{"compound": "Ba2GeTe2Se2", "space_group": "P2_1/m, No. 11", "system": "manganese at the germanium position", "method": "ML-HSE06", "remark": "further charges may be stable", "transition level above valence band (0/-1) [eV]": 0.41}